Machine-learned estimates follow: all values approximate what the named method would give, and none is a calculation or measurement. Some random noise has been added.

For the film-substrate work of separation (including relaxation, with the impurity remaining on the surface where it is more stable) for Cu(111)/rock salt-type LiF(110) with an amount of H equivalent to 0.50 ML between film and substrate (remark: this method failed a lab check: a work of adhesion's change between two substrates), the estimated r²SCAN+rVV10 value is 0.43 J/m2.
When C at an interstitial site where ScSi meets Si(111) (remark: an idealized interface) is treated with estimated DFT (r2SCAN), the bulk-to-interface transfer energy (dopant energy at the best interface site minus that in the semiconductor) is -3.1 eV.
Estimated incremental interstitial binding energy for interstitial Ag held at the vacancy-dopant cluster MgV in diamond-cubic Ge (Fd-3m) (remark: all defects neutral) (estimated hybrid DFT (HSE06)): 3.0 eV.
[estimated DFT (r2SCAN)] The minimum segregation energy (interface minus semiconductor interior, at the most favourable site) for one Al atom in an interstitial position at an interface site in the TiCu<sub>2</sub>Al/Si(110) stack (remark: an idealized interface) is -2.3 eV.
For the Hfᵢ-V_{W} associate in tungstenite (tungsten disulphide) (P6₃/mmc, #194), the estimated hybrid DFT (HSE06) complex binding energy (energy released on pairing) for neutral pair from neutral constituents is about 5.47 eV.
The short answer is that the estimated hybrid DFT (HSE06) binding energy (positive if they attract) (between neutral defects) for an antimony–barium defect pair (Sb(N)–Ba(Ga)) in GaN is about 0.0 eV.
Using estimated DFT (r2SCAN), we find that the segregation energy (dopant energy at the best interface site minus that inside the semiconductor) for one S atom in place of a host Si atom at the buried interface of a-HfO<sub>2</sub>-covered Si(100) (remark: an idealized interface; a learned potential made the glass) is -1.2 eV.
This section concerns La(111) on Al-terminated 312 MAX-type Ti<sub>3</sub>AlC<sub>2</sub>(0001) with 7.6 atoms/nm² of Cl where the two meet (remark: not checked against measurements), whose work of adhesion (energy per area to part the interface into relaxed surfaces, leaving the impurity where the energy is lower) in estimated DFT (r2SCAN) is 0.90 J/m2.
For a system consisting of Co on Si's site next to Fe on Si's site in diamond cubic Si (Fd-3m), the estimated hybrid DFT (HSE06) binding energy Eb for neutral defects (isolated defects minus complex) is 0.8 eV.
Question: For an overlayer of K(110) on calcium hexaboride-type YB<sub>6</sub>(111) with a sheet density of 6.9e14 N atoms per cm² at the buried interface (remark: not checked against measurements), what is the work of separation after relaxation in estimated DFT (r2SCAN)? Answer: 1.5 J/m2.
The estimated hybrid DFT (HSE06) prediction for the pair binding energy of the 1NN complex of the Cr adatom with one O atom in place of a host Se atom in 1L-MoSe<sub>2</sub> (remark: all defects neutral) is 0.7 eV.
The entry for a pair of adjacent defects in 1L-MoSe<sub>2</sub> comprising one N atom in place of a host Se atom and a single Mo adatom records the estimated hybrid DFT (HSE06) pair binding energy (neutral charge states, negative if unbound) as 1.65 eV.
The short answer is that the estimated hybrid DFT (HSE06) binding energy of the complex for neutral defects (energy cost of separating the pair) for the (Zn$_{\mathrm{Ge}}$ + W$_{\mathrm{Ge}}$) complex in α-Ge is about -0.2 eV.
The estimated hybrid DFT (HSE06) prediction for the binding energy (positive if they attract) (between neutral defects) of the Fe_Ge-O_i associate in zinc blende SiGe (No. 216, compositionally ordered alloy) is 0.14 eV.
Estimated hybrid DFT (HSE06) predicts the interstitial-to-cluster binding energy for the Cu interstitial trapped by a single Te4V defect in diamond-cubic Ge (remark: all defects neutral) to be about 1.4 eV.
